Estimates, from a fitted model

Columns: ML-estimated elastic constant C13 [gigapascals]; ML-estimated formation enthalpy [eV/atom]; ML-estimated coefficient of linear thermal expansion [10⁻⁶/K]
ReGe2 | 101 -0.03 10.0
ZnSn(BO3)2 | 94 -2.30 7.5
hexagonal O0.5S1.5 (P63/mmc) | 4.17 -0.37 25.5
P0.3Si0.7 | 34.4 -0.15 4.9
Mn0.98Mg0.006Lu0.004Ca0.01CO3 | 76 -1.87 13.0
CN2 | 38.5 0.44 19.8
F2 | 2.73 -0.22 44.1
Ba4.75Pb0.25Gd8Zn4O21 | 77 -3.17 12.9
CSe | 2.87 0.64 26.2
Zr0.2Sc0.8 | 37.3 -0.12 9.4
La0.4Gd0.6B4 | 47.5 -0.58 6.7
Sr0.94Mn0.81Te1.1583Se0.0117O6 | 58 -1.96 8.3
CeSm | 15.2 -0.05 9.4
Sr0.98Mn0.02O2H2 | 10.3 -1.98 14.5
MgP2 | 41.3 -0.53 4.2
RbNaSO4 | 22.5 -2.09 28.9